Machine-learning estimates, not calculations

- Zr3AlN(001) on top of V3Sn(111): ML-r2SCAN+rVV10 work of separation 3.98 J/m²
- MgSiAs2(101) on top of AlInAs2(100) [zincblende (110)]: ML-r2SCAN+rVV10 work of separation 0.98 J/m²
- Nb3Al2C(110) on top of LaMg(110): ML-r2SCAN+rVV10 work of separation 2.67 J/m²
- PtIn2(111) on top of NiSb2(010): ML-r2SCAN+rVV10 work of separation 1.41 J/m²
- Yb(111) on top of InOF(100): ML-r2SCAN+rVV10 (remark: this method failed a lab check: work of separation) work of separation 3.13 J/m²
- BeO2H2(011) on top of CaS(100): ML-r2SCAN+rVV10 work of separation 0.38 J/m²
- P63/mmc Ti2GaC(0001) on Fd-3m NdMg2(100): ML-r2SCAN+rVV10 work of separation 2.84 J/m²
- YIr2(111) on top of Ti3O(0001): ML-r2SCAN+rVV10 work of separation 4.38 J/m²
- Cmcm YGe3(021) on Fm-3m Ca(110): ML-r2SCAN+rVV10 work of separation 2.02 J/m²
- ferroelectric orthorhombic ZrO2(110) on top of YFeO3(100): ML-r2SCAN+rVV10 work of separation 2.45 J/m²
- Fd-3m NdPt2(111) on Pm-3m ZrIr3(100): ML-r2SCAN+rVV10 work of separation 4.52 J/m²
- Im-3m Fe(110) on R-3c LaAlO3(01-12): ML-r2SCAN+rVV10 (remark: this method failed a lab check: work of separation) work of separation 1.48 J/m²
- HfS2(0001) on top of Ag3PS4(010): ML-r2SCAN+rVV10 work of separation 0.27 J/m²
- HoMg(100) on top of Zr2Si(101): ML-r2SCAN+rVV10 work of separation 2.55 J/m²
- ThN(111) on top of rhombohedral Ga2O3(0001): ML-r2SCAN+rVV10 (remark: this method failed a lab check: work of separation) work of separation 2.91 J/m²
- Pt3Sn(111) in contact with ZrN(110) (rock salt structure): ML-r2SCAN+rVV10 (remark: this method has passed no lab check, and failed one on pairs that react) work of separation 3.38 J/m²